Estimates for ideal, clean interfaces

With ML-r2SCAN+rVV10, we obtain for Zr(0001) on YTaO4(010) (M′-fergusonite structure) (remark: this method failed a lab check: a work of adhesion's change between two substrates) an interfacial cleavage energy of 1.7 J m⁻².
With ML-r2SCAN+rVV10, we obtain for Sc2C(01-11) on top of TiIr3(100) a work of separation (WoS) of 4.2 J m⁻².